Compound  Symmetry  Case  Method  Remark  E(0/-1) - E_VBM [eV]
Suzuki phase Na6CdCl8  -  Sc atom occupying a Cd lattice site (Sc_Cd)  ML-DD-RSH-CAM  further charges may be stable  7.0
Cu3Zn2AsO6  R-3c  As-on-Cu antisite (As_Cu)  ML-HSE06  further charges may be stable  1.9
CdScSbTe  R3m  N atom occupying a Te lattice site (N_Te)  ML-HSE06  further charges may be stable  0.0
SiO2  I-42d  N on O's site  ML-r²SCAN with HSE06 band edges  further charges may be stable  4.0
WS2  P6_3/mmc  W-on-S antisite (W_S)  ML-HSE06  further charges may be stable  1.2
SrTe  Fm-3m  Li atom occupying a Sr lattice site (Li_Sr)  ML-r²SCAN+rVV10 with HSE06 band edges  further charges may be stable  0.3
La3MoO6  C2  Mg atom occupying a La lattice site (Mg_La)  ML-r²SCAN with HSE06 band edges  further charges may be stable  0.7
BiScO4  Cmmm  Zr atom occupying a Sc lattice site (Zr_Sc)  ML-HSE06  further charges may be stable  2.0
CuSr(PO3)(OH)  Pmn2_1  Cu vacancy defect (v_Cu)  ML-r²SCAN with HSE06 band edges  further charges may be stable  1.5
Cd3GaAlSe6  R3  Sc atom occupying a Ga lattice site (Sc_Ga)  ML-r²SCAN with HSE06 band edges  further charges may be stable  2.5
GeSb2O5  Pnma  N atom occupying an O lattice site (N_O)  ML-DD-RSH-CAM  further charges may be stable  1.5
C8H12Cl2O4  P-1  N atom occupying an O lattice site (N_O)  ML-r²SCAN+rVV10 with HSE06 band edges  further charges may be stable  3.0
Y2O3  Ia-3  Mg on Y's site  ML-DD-RSH-CAM  further charges may be stable  2.2
YB2O4F  P3_2  interstitial F (F_i)  ML-r²SCAN with HSE06 band edges  further charges may be stable  1.8
6H-perovskite Ba3MgSb2O9  -  N atom occupying an O lattice site (N_O)  ML-HSE06  further charges may be stable  2.1
Sb2(SO4)3  P2_1/c  N atom occupying an O lattice site (N_O)  ML-r²SCAN with HSE06 band edges  further charges may be stable  1.4
HBi2Se3Cl  P2_1/m  F atom occupying a Se lattice site (F_Se)  ML-DD-RSH-CAM  further charges may be stable  1.5
GeSe3  Pna2_1  Ge-on-Se antisite (Ge_Se)  ML-HSE06  further charges may be stable  1.5
LiWO2(AsO4)  Pna2_1  W vacancy defect (v_W)  ML-r²SCAN with HSE06 band edges  further charges may be stable  2.2
Zn2ScSbN4  Pmn21  C on N's site  ML-r²SCAN with HSE06 band edges  further charges may be stable  1.4
Bi4(P2Se6)3  P-1  Sb on Se's site  ML-r²SCAN+rVV10 with HSE06 band edges  further charges may be stable  0.8
Ta9AsO25  I-4  As-on-Ta antisite (As_Ta)  ML-r²SCAN with HSE06 band edges  further charges may be stable  3.1
Ag2TlAlTe4  I-4  N atom occupying a Te lattice site (N_Te)  ML-HSE06  further charges may be stable  0.0
SrMg2Bi2  P-3m1  Sn atom occupying a Bi lattice site (Sn_Bi)  ML-r²SCAN+rVV10 with HSE06 band edges  further charges may be stable  0.0
Cu2HgSiSb2S2  C2  Sb vacancy defect (v_Sb)  ML-DD-RSH-CAM  further charges may be stable  0.4
Zr4O11H6  C2  H vacancy  ML-r²SCAN with HSE06 band edges  further charges may be stable  1.6
BaMgF4  Cmc2_1  interstitial F (F_i)  ML-HSE06  further charges may be stable  2.2
ScTaO4  Pnc2  Mg on Ta's site  ML-HSE06  further charges may be stable  1.3
Pt2SnS6  C2/m  N atom occupying a S lattice site (N_S)  ML-r²SCAN+rVV10 with HSE06 band edges  further charges may be stable  1.1
PtS2  R-3m  N atom occupying a S lattice site (N_S)  ML-r²SCAN+rVV10 with HSE06 band edges  further charges may be stable  1.4
ZnIn2Se2S2  F-43m  Zn-on-S antisite (Zn_S)  ML-HSE06  further charges may be stable  1.8
Bi6TeO12  R-3  Ga atom occupying an O lattice site (Ga_O)  ML-HSE06  further charges may be stable  2.4